A fitted model's guesses for real and hypothetical materials.

- NdV2O6(IO3) in Pbcm: ML-HSE06 (remark: 4f levels left out) estimated E_g 3.95 eV